Estimates, from a fitted model

Columns: ML-estimated bulk modulus [GPa]; ML-estimated Debye θ [kelvin]
Sn2Se 38.6 190
Fe0.2358Ni0.7072O 186 550
Gd2Ga2W3O15 140 380
rhombohedral SnTeO3 [R-3] 42.4 270
Cr4TbO10 93 440
Cr4P3 128 530
Sn3V6NbC4 170 410
NiSrCl4 31.5 220
Cs2Se3Te2O16 29.0 240
Cu0.84Sb0.16 112 280
Fe4Ta0.15Nb1.85O9 154 440
tetragonal RuGeO6H6 [P42/n] 64 470
CaP6 40.9 360
ordered Si1.5Ge0.5C 161 790
MnHfTe2O10 118 470
NiPAs4 88 320
La0.98Tb0.02S 88 270
platinum hydride 215 260
ScMn2O4 158 500
RhEu2I8 15.4 110
Al9Cu2Ba 75 410
CeAs3FeCr 91 290
Sn8Fe3La6Se6S14 50 230
V0.9Cr0.1 168 410